According to ML-r2SCAN and PBEsol+U, monoclinic Ga2BeSmNdO7 (P2, No. 3) has an electronic part of the relative permittivity (εel) of 4.31. At the ML-HSE06 level, a Zn dopant on an Y site (ZnY) in triclinic YPSe3S (P-1, No. 2) (remark: further charges may be stable) shows a (0/−) CTL above the VBM of 0.72 eV. At the ML-r2SCAN+rVV10 and HSE06 level, AgZnBSe3 (I-42d) shows an electronic part of the relative permittivity (εel) of 6.89. At the ML-r2SCAN level, Ta on AlN(0001) shows an interfacial energy of 2.03 J/m2. According to ML-r2SCAN, monoclinic PaBiCa2O6 (P21/c, No. 14) has a modulus of rigidity (G) of 52 GPa. At the ML-r2SCAN level, Li2GeWO6 (R3) shows a CBM effective mass of 1.60 mₑ. According to ML-r2SCAN+rVV10, the (01-15) surface of Sc2PbGe (R-3m) has a surface energy σ of 1.06 J/m2. According to ML-r2SCAN, a (110)-oriented surface of cubic Au2TiMg (Fm-3m, No. 225) has a WF of 4.15 eV. According to ML-r2SCAN, orthorhombic Fe2Na3Cs4C12N13 (Pba2, No. 32) (remark: without LO-TO splitting) has an ω_max(Γ) of 2335 cm⁻¹. At the ML-r2SCAN+U level, rhombohedral MnLi3F8 (R-3, No. 148) shows a compression modulus of 44.8 GPa. At the ML-r2SCAN level, a solid solution of fluorine in gold at a temperature of 700 K shows a free energy change per solute atom on segregation from the bulk to grain boundaries of -0.44 eV. At the ML-r2SCAN level, Mg2AcPtGa4 (Amm2) shows a heat of formation of -0.60 eV per atom. At the ML-r2SCAN+rVV10 level, C7H4AgNO5 (P21/c) shows a compression modulus of 26.7 GPa. At the ML-r2SCAN level, a (33-1)-oriented surface of monoclinic Bi4Ca3O9 (Cc, No. 9) shows a surface energy σ of 0.58 J/m2. According to ML-r2SCAN+rVV10, Cu3TaSe4(110) covered by Na(110) (remark: this method failed a lab check) has a work of separation of 0.86 J/m2. At the ML model of a dielectric-dependent hybrid + SOC level, the β-(Al0.375Ga0.625)2O3/β-Al1.25In0.5Ga0.25O3 interface, pseudomorphic on β-Al0.75In0.25GaO3(010) (remark: this method failed a lab check) shows a VBO (first layer − the second layer) of 0.17 eV. According to ML-r2SCAN, monoclinic Sc6Ge2PuSe3 (C2/m, No. 12) has a compression modulus of 78 GPa. According to ML-r2SCAN, a neutral vacant Au site (VAu) in orthorhombic MgAu2SiO4 (Pmn21, No. 31) (at the Au-rich extreme) has a defect formation energy of 0.32 eV. According to ML-r2SCAN, the (111) surface of Li2MgSiSeS3 (Cm) has a surface energy σ of 0.53 J/m2. At the ML-r2SCAN+rVV10 with HSE06 band edges level, a native Cl interstitial (Cl(i)) in orthorhombic CdRbCl3 (Pnma, No. 62) (remark: further charges may be stable) shows a (+/0) CTL above the VBM of 1.91 eV. According to ML-HSEsol, rhombohedral Sr2SbI (R-3m, No. 166) (remark: without LO-TO splitting) has an ω_max(Γ) of 148 cm⁻¹. According to ML-r2SCAN+rVV10, tetragonal Ga2Ca3O6 (P42/nmc, No. 137) has a CBM effective mass of 0.43 mₑ. According to ML-r2SCAN+rVV10, RbHgF3(100) covered by LaScO3(100) (remark: this method failed a lab check) has a work of separation of 1.75 J/m2. At the ML-r2SCAN level, amorphous Co76B20C4 (remark: a learned potential made the glass) shows a formation energy of 0.07 eV per atom. At the ML-r2SCAN level, orthorhombic Ga3Mn2Ti (Cmmm, No. 65) shows a plasma energy of 3.58 eV. At the ML-r2SCAN+rVV10 with HSE06 band edges level, the Pd(001)/WO3(−101) interface shows an n-type SBH of 0.10 eV. At the ML-r2SCAN+rVV10 with HSE06 band edges level, monolayer Sb2Te3 on Y(0001) (remark: this method failed a lab check) shows an n-type SBH of -0.13 eV. At the ML-r2SCAN+rVV10 level, La0.93Zr0.04Si0.03O1.535 glass (remark: a learned potential made the glass) shows a dens. of 6.13 g/cm3. At the ML model of a dielectric-dependent hybrid + SOC level, Ca0.5Pb0.5HfO3/LaLuO3 on Sr0.5Pb0.5HfO3(001) (remark: this method failed a lab check) shows a VBO (first layer − the second layer) of 0.58 eV. According to ML-HSE06, a (100)-oriented surface of perovskite ScGdO3 (from the bulk band edges) has an ionization potential (IP) of 7.09 eV. According to ML-r2SCAN+rVV10 with HSE06 band edges, Be(0001) on CsH(100) (remark: this method failed a lab check) has an n-type SBH of 2.92 eV. According to ML-r2SCAN, a dilute Cr solute in Ir (Fm-3m) has a ΔH_sol (elemental solute reference) of -0.88 eV.